Machine-learning estimates for materials that may not exist.

ZrPtAg [P4/nmm] / ML-DFT-r2SCAN / reflectance at 650 nm 46.4 %
rhombohedral CaGa$_{2}$As$_{2}$ [R$\bar{3}$m], selenium replacing arsenic (SeAs), in the growth that favours it most / ML-r2SCAN with HSE06 band edges (remark: further charges may be stable) / E$_{form}$ at the VBM (q = +1) 1.82 eV
KAgThSe3 [Cmcm] / ML-r2SCAN+rVV10 shifted to the HSE06 gap / direct-transition absorption onset at α = 1 × 10⁴ cm⁻¹ 3.03 eV
orthorhombic Ge$_{3}$Se$_{2}$S [Immm] / ML-r2SCAN+rVV10 / tensile modulus 110 GPa
cubic AgBi$_{5}$Se$_{8}$ [F$\bar{4}$3m] / ML-r2SCAN+rVV10 / conduction-band density-of-states effective mass 0.84 m0
MoNi3 on AlGaAs2(001) / ML-r2SCAN with HSE06 band edges (remark: this method failed a lab check) / hole barrier height 0.75 eV
monoclinic Be$_{4}$HfN$_{4}$ [P2/c] / ML-DFT-r2SCAN / volume per atom 8.48 Å^3/atom
La2RhTlAs2O2 [P-4m2] / ML-DFT-r2SCAN / elastic constant C$_{13}$ 40 GPa